ML-DFT (r2SCAN) gives MoOs3Al2 (space group P-3m1) a wavelength (dip in reflectance) of 545 nm. ML-hybrid DFT (HSE06) predicts that a sulfur-on-phosphorus substitution in PtSi3P2 (space group P1) (remark: further charges may be stable) has a transition level below conduction band (+1/0) of 0.01 eV. ML-DFT (r2SCAN) gives RaClF (space group P4/nmm) a r2SCAN gap without the coupling of 6.13 eV. ML-DFT (r2SCAN) predicts that Ba3Zn4Al4 (space group I-43m) has a reflectance (633 nm) of 55.8 %.